ML-r²SCAN+rVV10 gives monoclinic Br1 H14 N1 O1 P9 (Cc) an energy separation between the two highest valence bands of 0.00 eV.

ML-r²SCAN shifted to the HSE06 gap predicts that tetragonal O4 Si1 Zn2 (I-42d) has an index of refraction for c-polarized light (589 nm) of 1.7.

ML-r²SCAN gives orthorhombic Ag2 Ga5 Pd14 Ta1 Zn2 (Pmc2_1) a square root of the mean-square Fermi velocity of 4.5 ×10⁵ m/s.

ML-HSE gives the (100) surface of CaHf2O5 (Cmcm) (from the bulk band edges) a conduction band minimum below the vacuum level of 0.6 eV.

ML-r²SCAN+rVV10 shifted to the HSE06 gap predicts that tetragonal As1 Ba1 P1 Sn1 (I4_1/a) has a birefringence Δn at long wavelengths of 0.20.

ML-r²SCAN predicts that tetragonal Al12 Fe3 La4 Mo1 Ni1 (P4mm) has a reflectance at 550 nm of 53 %.

ML-r²SCAN gives monoclinic Br3 Cu3 Pb4 S3 (P2_1/m) an energy separation between the two highest valence bands of 0.03 eV.

ML-r²SCAN predicts that hexagonal ordered MnTe0.75Se0.25 (P-6m2) has a 11 component of the elastic stiffness tensor in Voigt notation of 91 GPa.